# Values estimated by a neural network for materials that may not exist (not calculations)

ML-DFT (r2SCAN) run on monoclinic CsSr4YAs4 in P21/m finished: electron effective mass m* = 0.51 m0
ML-DFT (r2SCAN) run on trigonal Fr3LaNb2O8 in P-3m1 finished: electron effective mass m* = 0.57 m0
ML-DFT (r2SCAN) run on orthorhombic SrZnOS in Cmcm finished: electron effective mass m* = 0.33 m0
ML-r2SCAN+rVV10, without spin-orbit coupling, over all directions run on AlPbO3 in C2/c finished: electron effective mass m* = 0.84 m0
ML-DFT (r2SCAN) run on PbZnBe2F8 in C2/m finished: electron effective mass m* = 1.08 m0
ML-r2SCAN+rVV10 run on monoclinic K4ZnP2 in Pc finished: electron effective mass m* = 0.33 m0
ML-DFT (r2SCAN) run on monoclinic ZrWO5 in P21/c finished: electron effective mass m* = 1.15 m0
ML-r2SCAN+rVV10 run on tetragonal Ca3AlIn4CuSe6S8 in P-42m finished: electron effective mass m* = 0.44 m0